Surrogate-model predictions for known or invented materials.

1. Sc5Pt6In (space group Immm, #71): ML-r2SCAN meta-GGA ħω_p 5.1 eV
2. Ta5Sb4 (space group I4/m, #87): ML-PBEsol with spin–orbit coupling electron-phonon resistivity at 300 K 48 uOhm cm
3. Ac8Bi5Cu3O24 (space group Pm-3m, #221): ML-r2SCAN meta-GGA G-modulus 64 GPa
4. two-layer ZrTe: ML-r²SCAN+rVV10 (remark: this method failed a lab check) work of separation W_sep 0.49 J/m^2
5. Cr on an AlSb (001) substrate: ML-r2SCAN meta-GGA interfacial energy σ 1.6 J/m^2
6. ScNbN2(10-12) surface (space group P6_3/mmc, #194): ML-r2SCAN meta-GGA work function φ 3.7 eV
7. monolayer GaTe on an As (0001) electrode: ML-r²SCAN+rVV10 unrelaxed work of separation W_sep 0.2 J/m^2
8. C10H12Fe2O16 (space group P21/c), H vacancy: ML-HSE06 hybrid DFT (remark: further charges may be stable) (-1/0) thermodynamic transition level above the valence band edge 1.6 eV
9. NaMo8In(101) surface (space group P4/nmm, #129): ML-r2SCAN meta-GGA specific surface energy 2.0 J/m^2
10. Ba2CaIr(100) surface (space group Immm, #71): ML-RPBE CO adsorption energy (RPBE) -1.4 eV
11. CdZnTe2 (100) [zincblende (110)]/BaO (100) heterojunction: ML-r²SCAN+rVV10 with HSE06 band edges barrier height for holes going from the film to the substrate 0.6 eV
12. LaAl5Ru2 (space group Immm), (010) surface: ML-r2SCAN meta-GGA work function φ 4.0 eV